Neural-network predictions for real and hypothetical materials.

Crystal & Space group & System & Functional & Remark & Result \\
\hline
Pr6OsO12 & R-3 & - & ML-r²SCAN & - & bulk modulus B 137 GPa \\
calcium magnesium oxide Ca2MgO3 & #164 & F_{O} center & ML-HSE06 & further charges may be stable & (+1/0) defect level above the top of the valence band 5.7 eV \\
Cu2ZnSiSe2S2 & C2 & Ca on Cu's site & an ML model of the study of a defect (r2SCAN, against HSE06's band edges) & further charges may be stable & ΔEf of the defect at midgap under optimal growth conditions for its formation 2.1 eV \\
amorphous SiO2/HfO2 interface modified by an oxide layer of 75 at.% Ga and 25 at.% La on a cation basis & - & - & ML-r²SCAN & a learned potential made the glass; this method failed a lab check; the HfO2 is largely crystalline & threshold voltage shift -0.15 V \\